Note: every value here is a machine-learned estimate of the named method's result; none was calculated or measured. Some random noise has been added.

For P on a host lattice site sitting between the amorphous Hf0.7Al0.3O1.59N0.18 film and the SiGe(001) surface (remark: an idealized interface; a learned potential made the glass), surrogate r2SCAN gives the dopant segregation energy as about -1.0 eV.
Next is a single N interstitial at an interface site in the Ni (fcc)/Si(001) stack (remark: an idealized interface), where surrogate r2SCAN puts the dopant segregation energy (positive if the dopant prefers the semiconductor interior to every interface site) at -1.8 eV.
Going by surrogate r2SCAN, the segregation energy (negative when the best interface site is more stable than a site inside the semiconductor) for an interstitial Fe atom at the plane of contact between amorphous La0.8Si0.2O1.6 and Si(001) (remark: an idealized interface; a learned potential made the glass) should be -0.41 eV.
The value we adopt for the surrogate r2SCAN solute segregation energy (energy with the dopant at its preferred interface site less that with it in the semiconductor) of a single Bi atom replacing Si sitting between the ZrGe (FeB type) film and the Si(111) surface (remark: an idealized interface) is -1.04 eV.
The short answer is that the surrogate r2SCAN interface segregation energy (referenced to the dopant inside the semiconductor, negative if the best interface site attracts it) for an extra W atom between lattice sites at an interface site in the LaSi2 (ThSi2 type)/Ge(001) stack (remark: an idealized interface) is -2.5 eV.
